Surrogate-model predictions for materials that may not exist (not first-principles results)

- Fr2MgV8O22 (Pbca): ML-DFT-r2SCAN (remark: without LO-TO splitting) highest phonon wavenumber at q = 0 (without LO–TO splitting) 1085 cm⁻¹
- SrAg2F8 (I-4): ML-DFT-r2SCAN effective mass of a hole (m*h) 16 m_e